Al2Au3Ba2CuGa4Sr3 (#160) by ML-r²SCAN → elastic constant (C33) 64 GPa
MgN5Ti4 (#87) by ML-r²SCAN → resistivity times mean free path 11.0 ×10⁻¹⁶ Ω m²
Al2Mg2Pt5Sc (#8) by ML-r²SCAN → states at the Fermi level 0.311 per eV per atom
Al4LaNa3O12 (#204) by ML-HSE → predicted least direct gap 4.92 eV
Nd2S5SrZn (#140) by ML-r²SCAN → electron polaron binding 53 meV
Sr3Ca3La2W2N10 (Cmcm) by ML-r²SCAN → isochoric specific heat at 298 K 0.346 J/(g K)
Sr6Fe4TeCl4O7 (P31m) by ML-r2SCAN+U → highest phonon frequency 649 cm-1
Bi2IO4Sm (#123), T/K = 300 by ML-r²SCAN → median lifetime (heat carriers) 11.6 ps